Within ML-r2SCAN, Zr13InSn2 (Amm2, No. 38) is found to have a Poisson ratio (ν) of 0.32.
Sc6MoO12 (R-3) was studied in ML-r2SCAN, where its Poisson ratio (ν) equals 0.31.